Machine-learning estimates, not calculations

ML-estimated r²SCAN+rVV10 predicts that Heusler Co2FeSi (110) deposited on orthorhombic molybdenum trioxide (100) (remark: this method failed a lab check: work of separation) has a work of separation of 1.76 J/m².
ML-estimated r²SCAN+rVV10 gives Fm-3m Ac(111) on P-6m2 GaSe(0001) (remark: this method failed a lab check: work of separation) a work of separation of 0.73 J/m².
ML-estimated r²SCAN+rVV10 gives orthorhombic Te2SO7 (010) deposited on cubic sodium chloride (100) a work of separation of 0.11 J/m².
ML-estimated r²SCAN+rVV10 predicts that Pm-3m Cu3Au(111) on P-6m2 WN(0001) has a work of separation of 4.24 J/m².